Estimates, from a fitted model

# ML-estimated bandgap [eV]; ML-estimated enthalpy of formation [eV/at.]; ML-estimated fusion temperature [K]; ML-estimated room-temperature thermal conductivity [W/(cm K)]; ML-estimated Debye temperature Θ_D [kelvin]
BaCoKTe3 (barium cobalt potassium telluride) = 0.72 -1.0 1100 0.008 151
CsAg5S3 (cesium silver sulfide) = 1.26 -0.39 1000 0.0023 164
KP3H24N4O14 = 6.51 -1.2 570 0.010 386
CdIn2Se3.85S0.15 = 1.68 -0.67 1200 0.018 183
SrAg2SnSe4 (strontium silver tin selenide) = 1.23 -0.78 1100 0.0049 164
Ga4Co2SiC5 = 1.13 0.01 1400 0.11 541
Sb0.06P0.94 [Cmce] = 0.26 -0.02 870 0.13 293
Ba3AlTe4Br = 2.53 -1.7 1400 0.0058 160
InP0.24Sb0.76 = 0.26 -0.18 880 0.046 217
Cs0.08Rb1.92B2Se7 [C2/c] = 2.33 -0.60 730 0.009 153
TePBr9C3OF4 = 2.80 -0.72 320 0.0079 121
Gd3Mg2Sc3O11 (gadolinium magnesium scandium oxide) = 5.74 -3.7 2300 0.025 526
SrCeHCl2O2 = 3.51 -2.9 1300 0.017 298
Sr3Bi(VO4)3 = 2.64 -2.7 1500 0.015 344
Cs2SnI5.27Br0.73 = 1.27 -1.1 720 0.0036 101
Cs2Sn2Se5 = 1.91 -0.9 910 0.0054 127
La5Cu5.064Zn1.266S7O4 = 2.32 -2.0 1500 0.015 317
Rb9As13Se24 = 1.73 -0.59 700 0.009 152
K5Pr4Si4O16F = 6.23 -3.3 1800 0.014 427
Sb0.06TePb0.94 = 0.28 -0.35 1100 0.016 169
Mn0.06Zn0.94Te = 2.30 -0.58 1400 0.058 216
KIn(GeO3)2 = 4.21 -2.0 1600 0.042 404
Y2Be3Ge6O18 = 5.76 -2.6 1800 0.040 522
O0.06N8.94H10 = 4.69 0.12 300 0.036 316